Formula & Space group & Functional & Surface energy [J/m²] \\
\hline
(110) Na$_2$TiN$_2$ surface & C2/c & ML-r²SCAN & 0.80 \\